We study GaSBr, whose ML-estimated elastic constant C12 is 11 GPa.